Estimated by a model fitted to DFT

ML-predicted r2SCAN+rVV10 run on Fm-3m Mg2Si(111) on R-3m Bi4Te3(10-14) finished: work of separation = 0.8 J/m²
ML-predicted r2SCAN+rVV10 run on c-BN(111)A/SrSb2O6(11-20) interface finished: work of separation = 2.75 J/m²
ML-predicted r2SCAN+rVV10 run on NiSb(10-10)/MnPd(001) interface finished: work of separation = 2.59 J/m²
ML-predicted r2SCAN+rVV10 run on Al(100)/NiSi2(111) interface finished: work of separation = 1.72 J/m²